Within ML-r2SCAN meta-GGA, KNbFe₃TeO₁₁ in C2/c is found to have an optical reflectivity at photon energies below Eg of 0.18.
AgF₄ in Fdd2 was studied in ML-HSE06 hybrid DFT, where its optical reflectivity at photon energies below Eg equals 0.11.
MnGa₂TeS₃ in P1 was studied in ML-r²SCAN and r²SCAN+rVV10, where its optical reflectivity at photon energies below Eg equals 0.19.
Within ML-HSE06 hybrid DFT, FeY₂SeS₃ in Cm is found to have an optical reflectivity at photon energies below Eg of 0.19.